# Learned estimates of DFT results for materials that may not exist

ML-DFT-r2SCAN predicts that MoCrN2 (space group P21/m, no. 11) has a V/N of 9.74 Å^3/atom.